Rough figures, taken from calculations and perturbed at random.

If approximate r2SCAN is used for Sb_Ge or Sb_Si at the Si0.75Ge0.25/Si(001) interface (1.69×10¹⁴ per cm²) (remark: the alloy is an ordered stand-in), the resulting E(impurity in Si0.75Ge0.25) − E(impurity in Si) is about -0.06 eV.
At the approximate r²SCAN with HSE06 band edges level, the n-SBH for diamond(110) covered by HfGa3 (remark: this method failed its lab check) is 4.5 eV.
The short answer is that the approximate r2SCAN ε(+2/0) − Ev for the O vacancy neighboring a Mg dopant on a Zr site in m-zirconium dioxide (remark: the host may rearrange around Mg_Zr–v_O(+2)) is 0.41 eV.
[approximate HSE06] The E_bind (Fermi energy at mid-gap, positive if bound) for a Na dopant on a Zn site neighboring a Ga dopant on a Zn site in zinc oxide (remark: a level of Na_Zn may be missing) is 0.6 eV.
If you need the E_seg (from bulk Si) for Zn in place of Ge or Si at the interface of Si on Si0.75Ge0.25(001) (0.83×10¹⁴ per cm²) (remark: the alloy is an ordered stand-in), approximate r2SCAN gives about -0.3 eV.
Here the ΔEm for migration in the (0 0 1) plane for diffusion of interstitial N in hexagonal tungsten diselenide (P63/mmc, No. 194, bulk 2H, neutral, unpaired electrons: 1) is given by approximate HSE06 as 2.43 eV.
Within approximate r²SCAN+rVV10 with HSE06 band edges, the VBM of SnSe2 relative to OsSi for SnSe2(0001) [P-3m1]/OsSi(100) [P213] comes to -1.06 eV.
Modelling diffusion of interstitial Cr in trigonal silica (P3221, No. 154, α-quartz, +2 charge state, unpaired electrons: 4) with approximate HSE06, one finds that the migration energy along [0 0 1] is 0.3 eV.
[approximate PBE0] The ε(+1/0) − Ev for an interstitial F atom neighboring a Sn dopant on an In site in monoclinic IGZO (P2/m, No. 10, an ordered alloy) (remark: Sn_In–F_i(+1) is lower with its parts further apart; the host may rearrange around Sn_In–F_i(+1); Sn_In–F_i(0) is lower with its parts further apart; Sn_In–F_i can rearrange into a lower defect) is 0.89 eV.
The value we adopt for the approximate r2SCAN minimum computed energy of the pair at 4.31 Å relative to the pair at its shortest separation (total charge -1) of a vacancy of In next to a vacancy of O in bixbyite In2O3 (Ia-3) is 1.08 eV.
Approximate HSE06 puts the migration barrier for 3D diffusion for diffusion of interstitial Mg in zinc selenide (+2 charge state) at about 0.6 eV.
What does approximate r²SCAN+rVV10 with HSE06 band edges give for the CBM of PbBi2Te4 relative to WS2 of PbBi2Te4 on WS2? -1.49 eV.
Property: electron barrier height shift; system: Si-site Se at the junction of amorphous Ti0.50Si0.50 with Si (sample no. 23, layer 1, site no. 3, local environment: 3 Ti, 3 Si); approximate r²SCAN (VASP, relaxed) value: 0.22 eV.
Note on the Ga-doped a-Ti0.50(Si,Ge)0.50/Si0.5Ge0.5 contact (sample 4, dopant on Ge site 3 in plane 4, with 1 Ge and 3 Si neighbors): electron barrier height shift with approximate HSE06 with spin–orbit coupling is 0.5 eV.
